{"formula": "lanthanum gallate (LaGaO3)", "sg": "Pnma", "case": "O diffusion via vacancies, ion charge: -2, path: the easiest", "xc": "ML-r2SCAN on a learned potential's paths", "migration energy [eV]": 0.36}
{"formula": "BaSbO3", "sg": "R-3", "case": "Ba diffusion via vacancies, ion charge: 2, path: the easiest", "xc": "ML-r2SCAN on a learned potential's paths", "migration energy [eV]": 2.14}
{"formula": "Cu4CdHgSn2S8", "sg": "P-42m", "case": "Cu diffusing interstitially, ion charge: 1, path: the easiest", "xc": "ML-HSE06 on a learned potential's paths", "migration energy [eV]": 0.22}
{"formula": "KInSiTe4", "sg": "I222", "case": "In migration by the vacancy mechanism, charge: 2, path: the easiest", "xc": "ML-HSE06 on a learned potential's paths", "migration energy [eV]": 0.98}
{"formula": "Ba2Ca3O5", "sg": "R-3m", "case": "Ba diffusion via vacancies, ion charge: 2, path: the easiest", "xc": "ML-HSE06 on a learned potential's paths", "migration energy [eV]": 1.01}
{"formula": "KSbBr6", "sg": "P4_2/m", "case": "Sb diffusing interstitially, ion charge: 1, path: the easiest", "xc": "ML-HSE06 on a learned potential's paths", "migration energy [eV]": 0.70}
{"formula": "Hf8Sn5Sb", "sg": "I-4", "case": "Hf migration by the interstitial mechanism, path: the easiest", "xc": "ML-r2SCAN on a learned potential's paths", "migration energy [eV]": 0.87}
{"formula": "RbHoO2", "sg": "R-3m", "case": "Rb migration by the vacancy mechanism, charge: 1, path: the easiest", "xc": "ML-r2SCAN on a learned potential's paths", "migration energy [eV]": 0.41}
{"formula": "tin sesquisulfide (Sn2S3)", "sg": "Pnma", "case": "S diffusing interstitially, path: the easiest", "xc": "ML-HSE06 on a learned potential's paths", "migration energy [eV]": 0.52}
{"formula": "orthorhombic perovskite HoGaO3", "case": "Ho diffusion via vacancies, ion charge: 3, path: the easiest", "xc": "ML-r2SCAN on a learned potential's paths", "migration energy [eV]": 3.61}
{"formula": "Cu2MnTe2", "sg": "R-3m", "case": "Mn migration by the vacancy mechanism, charge: 1, path: the easiest", "xc": "ML-HSE06 on a learned potential's paths", "migration energy [eV]": 0.82}
{"formula": "Ru3Be2", "sg": "Aem2", "case": "Be diffusing interstitially, ion charge: -2, path: the easiest", "xc": "ML-r2SCAN+rVV10 on a learned potential's paths", "migration energy [eV]": 0.65}
{"formula": "kusachiite (copper bismuth oxide)", "case": "O diffusion via vacancies, ion charge: -2, path: the easiest", "xc": "ML-HSE06 on a learned potential's paths", "migration energy [eV]": 0.63}
{"formula": "HfFeSi3", "sg": "Pba2", "case": "Si diffusion via vacancies, path: the easiest", "xc": "ML-r2SCAN on a learned potential's paths", "migration energy [eV]": 0.51}
{"formula": "BaNi(PO4)2", "sg": "P-3", "case": "O diffusion via vacancies, ion charge: -2, path: the easiest", "xc": "ML-HSE06 on a learned potential's paths", "migration energy [eV]": 1.25}
{"formula": "BaPbSi3O9", "sg": "P-6c2", "case": "Ba diffusion via vacancies, ion charge: 2, path: the easiest", "xc": "ML-HSE06 on a learned potential's paths", "migration energy [eV]": 1.66}
{"formula": "BaZn2Si3O9", "sg": "P21/c", "case": "Si migration by the vacancy mechanism, charge: 2, path: the easiest", "xc": "ML-r2SCAN on a learned potential's paths", "migration energy [eV]": 1.87}
{"formula": "L12 Co3Pt", "case": "Co diffusion via vacancies, path: the easiest", "xc": "ML-r2SCAN on a learned potential's paths", "migration energy [eV]": 0.94}
{"formula": "Ag2HgSiS4", "sg": "Pmn2_1", "case": "Ag diffusion via vacancies, ion charge: 1, path: the easiest", "xc": "ML-r2SCAN on a learned potential's paths", "migration energy [eV]": 0.42}
{"formula": "barium metatantalate (BaTa2O6)", "sg": "Pbam", "case": "Ba diffusing interstitially, ion charge: 2, path: the easiest", "xc": "ML-r2SCAN on a learned potential's paths", "migration energy [eV]": 3.31}
{"formula": "RbInTe2", "sg": "I4/mcm", "case": "Te migration by the interstitial mechanism, path: the easiest", "xc": "ML-HSE06 on a learned potential's paths", "migration energy [eV]": 0.37}
{"formula": "lithium orthotellurate (Li6TeO6)", "sg": "R-3", "case": "Te diffusing interstitially, ion charge: 2, path: the easiest", "xc": "ML-r2SCAN on a learned potential's paths", "migration energy [eV]": 0.99}
{"formula": "potassium bismuth sulfide (KBiS2)", "sg": "C2/m", "case": "Bi diffusion via vacancies, ion charge: 1, path: the easiest", "xc": "ML-HSE06 on a learned potential's paths", "migration energy [eV]": 1.10}
{"formula": "Cd4MnTe5", "sg": "I-4", "case": "Te migration by the interstitial mechanism, path: the easiest", "xc": "ML-r2SCAN+rVV10 on a learned potential's paths", "migration energy [eV]": 0.23}